| compound | symmetry | case | method | remark | result |
|---|---|---|---|---|---|
| Mn2HfF8 | C2/m | (001) surface, from the bulk band edges | ML-r2SCAN+U | - | ionisation energy 7.32 eV |
| Sc3CoSe2 | Immm | neutral Se vacancy, Se-rich | ML-r2SCAN meta-GGA | - | energy of formation 4.34 eV |
| amorphous SiO2/HfO2 with an oxide layer of 75% Ga and 25% In | - | - | ML-r2SCAN meta-GGA | a learned potential made the glass; this method failed a lab check; the HfO2 is largely crystalline | ΔVth 0.047 V |
| PbInO(PO4) | C2/c | - | ML-HSE06 hybrid DFT | - | predicted bandgap energy 4.67 eV |
| CdS (10-10) contacted by NiSi2 | - | - | ML-r2SCAN meta-GGA | - | interface energy per unit area 0.99 J m-2 |
| Pt (110)/single-layer SnSe2 contact | - | - | ML-r2SCAN+rVV10 with HSE06 band edges | this method failed a lab check | electron barrier height 0.12 eV |
| GaAs–GaAs0.125P0.625Sb0.25 heterointerface on In0.1875Ga0.8125As(110) | - | - | ML-HSE06 + spin-orbit coupling | this method failed a lab check | ΔEc (GaAs0.125P0.625Sb0.25 relative to GaAs) 0.34 eV |
| triclinic CuF6W | #2 | (0 1 0) face, from the bulk band edges | ML-r2SCAN+U | - | ionisation energy 6.50 eV |
| amorphous HfZrON (33.7 at.% Hf, 4.6 at.% Zr, 32.1 at.% O and 29.6 at.% N) | - | - | ML-r2SCAN+rVV10 | a learned potential made the glass | Young's modulus 165 GPa |
| perovskite O3SmV | - | - | ML-r2SCAN+U | - | orientation-averaged linear expansion coefficient α(300 K) 7.7 ppm/K |
| hexagonal BBaFMgO3 | #174 | B monovacancy | ML-r2SCAN with HSE06 band edges | further charges may be stable | (+1/0) defect level above the top of the valence band 2.28 eV |
| amorphous zinc tin aluminum silicon oxide (Sn/(Zn+Sn+Al+Si) = 0.26, Al/(Zn+Sn+Al+Si) = 0.18, Si/(Zn+Sn+Al+Si) = 0.09) | - | - | ML-r2SCAN+rVV10 | a learned potential made the glass | density 5.20 g/cm³ |
| monoclinic As3CeCuIn6Sb4 | #6 | (1 0 1) face | an ML model of the study of adsorption in HSE06 (starting from r2SCAN's structures) | - | O adsorption energy (HSE06) -0.12 eV |
| trigonal GaInP3PtSr2 | #156 | (0001) face | ML-r2SCAN meta-GGA | - | surface energy σ 0.88 J m-2 |
| Pm-3m RuAl(110) on Fd-3m Nd2Zr2O7(110) | - | - | ML-r2SCAN+rVV10 | this method failed a lab check | work of separation 0.98 J m-2 |
| In0.4375Ga0.5625As0.75P0.25/AlAs0.3125Sb0.6875 on InP(001) | - | - | ML-HSE06 + spin-orbit coupling | this method failed a lab check | ΔEv (In0.4375Ga0.5625As0.75P0.25 relative to AlAs0.3125Sb0.6875) -0.22 eV |